Surrogate-model predictions

Ga2O3 in C2/m, H migration by the interstitial mechanism, β-phase, charge -1
functional: ML-predicted r2SCAN
migration barrier: 0.99 eV

cubic BAs in F-43m, Sn on B's site next to Ti on B's site
functional: ML-HSE06
binding energy of the complex (neutral pair from neutral constituents, energy cost of separating the pair): 0.06 eV

low quartz (SiO2), N-Al pair (N_O–Al_Si)
functional: ML-estimated HSE06
remark: shallow levels aren't counted
transition level ε(0/1-) measured from the VBM: 3.03 eV

BeO in P63mc, B migration by the interstitial mechanism, wurtzite, charge +1
functional: surrogate r2SCAN
migration barrier: 1.17 eV

zinc-blende ZnSe, vacancy-assisted diffusion of substitutional W on Zn sites, charge state -2
functional: surrogate r2SCAN
migration barrier: 1.78 eV

rutile GeO2, Cl-As pair (Cl_i–As_Ge)
functional: surrogate HSE06
remark: shallow levels aren't counted
transition level ε(2+/0) measured from the VBM: 2.54 eV

c-Si, Cr-As pair (Cr_i–As_Si)
functional: ML-predicted HSE06
binding energy of the complex (neutral pair from neutral constituents, energy cost of separating the pair): 0.16 eV

zinc-blende GaAs in F-43m, Fe-Ca pair (Fe_Ga–Ca_Ga)
functional: ML-predicted HSE06
binding energy of the complex (Fermi energy at mid-gap, energy cost of separating the pair): -0.09 eV

monoclinic ZrO2 in P21/c, Mg on Zr's site next to Nb on Zr's site
functional: ML-HSE06
binding energy of the complex (Mg_Zr^× + Nb_Zr^• -> (Mg_Zr-Nb_Zr)^•, energy cost of separating the pair): 0.18 eV

diamond-cubic Ge in Fd-3m, Li-P pair (Li_i–P_Ge)
functional: ML-HSE06
binding energy of the complex (P_Ge^• + Li_i^• + 2 e⁻ -> (P_Ge-Li_i)^×, energy cost of separating the pair): 0.02 eV

MgO in Fm-3m, Cu-Co pair (Cu_i–Co_i)
functional: ML-HSE06
remark: shallow levels aren't counted
transition level ε(0/1-) measured down from the CBM: 0.59 eV

zinc-blende InP, vacancy-assisted diffusion of substitutional Al on In sites, charge state -3
functional: ML-estimated r2SCAN
migration barrier: 2.26 eV

orthorhombic NiSi, vacancy-assisted diffusion of substitutional In on Si sites
functional: ML-predicted r2SCAN
migration barrier: 1.98 eV

zinc-blende ZnS, vacancy-assisted diffusion of substitutional Se on S sites, charge state -2
functional: ML-HSE06
migration barrier: 2.94 eV

zinc-blende ZnTe, Mn interstitial migration, charge state 0
functional: ML-estimated r2SCAN
migration barrier: 0.45 eV

CuAu-I ordered In0.5Ga0.5As in P-4m2, Be-B pair (Be_i–B_In), atomically ordered alloy
functional: ML-predicted HSE06
binding energy of the complex (Fermi energy at the valence band edge, energy cost of separating the pair): 0.24 eV

monoclinic HfO2 in P2_1/c, Sc-Mo pair (Sc_Hf–Mo_Hf)
functional: surrogate HSE06
binding energy of the complex (Mo_Hf^•• + Sc_Hf^× -> (Mo_Hf-Sc_Hf)^••, energy cost of separating the pair): 0.13 eV

wurtzite ZnO, Fe interstitial migration, charge state +3
functional: ML-r2SCAN
migration barrier: 0.82 eV

Cu2O in Pn-3m, Zr migration by the interstitial mechanism, cuprite, charge 0
functional: estimated r2SCAN
migration barrier: 0.59 eV

sapphire (Al2O3), W-Ti pair (W_Al–Ti_Al)
functional: ML-HSE06
binding energy of the complex (Ti_Al^• + W_Al^•• -> (Ti_Al-W_Al)^•••, energy cost of separating the pair): -0.78 eV

beta-Si3N4, Cr-Sc pair (Cr_i–Sc_Si)
functional: estimated HSE06
binding energy of the complex (Sc_Si^× + Cr_i^•• -> (Sc_Si-Cr_i)^••, energy cost of separating the pair): 1.94 eV

4H-SiC, Ti-Nb pair (Ti_Si–Nb_C)
functional: ML-estimated HSE06
remark: shallow levels aren't counted
transition level ε(2+/1+) measured from the VBM: 0.39 eV

wurtzite GaN, Mo-F pair (Mo_Ga–F_N)
functional: ML-HSE06
binding energy of the complex (F_N^× + Mo_Ga^• -> (F_N-Mo_Ga)^•, energy cost of separating the pair): 0.98 eV

rutile SnO2, N-N pair (N_O–N_O)
functional: ML-estimated HSE06
binding energy of the complex (N_O′ + N_O^× -> (N_O-N_O)′, energy cost of separating the pair): 0.2 eV

rhombohedral LaAlO3 in R-3c, Ga-Ga pair (Ga_La–Ga_Al)
functional: estimated HSE06
remark: shallow levels aren't counted
transition level ε(0/2-) measured from the VBM: 4.56 eV

WS2 in P63/mmc, Se migration by the interstitial mechanism, bulk 2H, charge 0
functional: surrogate r2SCAN
migration barrier: 0.93 eV

diamond (C), N-vacancy pair (N_i–V_C)
functional: ML-estimated HSE06
remark: shallow levels aren't counted
transition level ε(0/1-) measured from the VBM: 2.64 eV

MoS2 in P63/mmc, I migration by the interstitial mechanism, bulk 2H, charge -1
functional: surrogate r2SCAN
migration barrier: 1.06 eV

orthorhombic Si2N2O, vacancy-assisted diffusion of substitutional C on N sites, charge state 0
functional: ML-predicted r2SCAN
migration barrier: 4.51 eV

zinc-blende CdTe in F-43m, Ca-C pair (Ca_Cd–C_Te)
functional: ML-HSE06
binding energy of the complex (neutral pair from neutral constituents, energy cost of separating the pair): 0.5 eV

YF3 in Pnma, Hf migration by the interstitial mechanism, orthorhombic, charge +2
functional: ML-predicted HSE06
migration barrier: 1.98 eV

wurtzite AlN in P6_3mc, Be-In pair (Be_i–In_Al)
functional: ML-estimated HSE06
binding energy of the complex (In_Al^× + Be_i^× -> (In_Al-Be_i)^×, energy cost of separating the pair): 0.32 eV